Estimated by a model fitted to DFT

At the ML-predicted r2SCAN+rVV10 level, the Ba(110)–Ti-terminated 211 MAX-type Ti2AlC(0001) interface (remark: this method has passed no lab check, and failed one on pairs that react) shows an ideal work of separation (W_sep) of 1.8 J m-2.

At the ML-predicted r2SCAN+rVV10 level, a body-centered cubic Li(111)/cubic LiCl(100) stack (remark: this method failed a lab check: work of separation) shows a separation work of 0.32 J m-2.

According to ML-predicted r2SCAN+rVV10, a face-centered cubic Au(100)/tetragonal ZrSiSe(001) stack has a separation work of 0.76 J m-2.

At the ML-predicted r2SCAN+rVV10 level, a hexagonal Nb3Se4(11-20)/B2 TbZn(100) stack shows a separation work of 2.26 J m-2.

At the ML-predicted r2SCAN+rVV10 level, a tetragonal Hf2Ge(211)/cubic NiMnSb(111) stack shows a separation work of 3.1 J m-2.

At the ML-predicted r2SCAN+rVV10 level, an orthorhombic LaRh(001)/cubic YB6(110) stack shows a separation work of 3.71 J m-2.

At the ML-predicted r2SCAN+rVV10 level, a cubic LuPd(111)/trigonal PtSe2(0001) stack shows a separation work of 2.26 J m-2.

According to ML-predicted r2SCAN+rVV10, a hexagonal MoP(0001)/CrVO4-type InVO4(010) stack (remark: this method failed a lab check: work of separation) has a separation work of 2.68 J m-2.

According to ML-predicted r2SCAN+rVV10, Fm-3m Pt(110) on P-3m1 TiS2(0001) (remark: this method failed a lab check: work of separation) has a separation work of 1.72 J m-2.

According to ML-predicted r2SCAN+rVV10, a rhombohedral InSe(0001)/tetragonal K2PdCl4(100) stack has a separation work of 0.14 J m-2.

At the ML-predicted r2SCAN+rVV10 level, an orthorhombic Nb2B3(010)/cubic Mg2Sn(110) stack (remark: this method failed a lab check: work of separation) shows a separation work of 2.31 J m-2.

According to ML-predicted r2SCAN+rVV10, an orthorhombic InS(010)/cubic NbRuSb(110) stack has a separation work of 2 J m-2.

According to ML-predicted r2SCAN+rVV10, a cubic TbNiSb(110)/trirutile MgSb2O6(001) stack has a separation work of 3.3 J m-2.

At the ML-predicted r2SCAN+rVV10 level, a ζ-Fe2N-type W2C(101)/orthorhombic CaSO4(100) stack (remark: this method failed a lab check: work of separation) shows a separation work of 1 J m-2.

According to ML-predicted r2SCAN+rVV10, a hexagonal Sr(0001)/tetragonal Fe2B(001) stack has a separation work of 2.43 J m-2.

At the ML-predicted r2SCAN+rVV10 level, a rhombohedral MgTiO3(0001)/cubic HfO2(110) stack shows a separation work of 1.55 J m-2.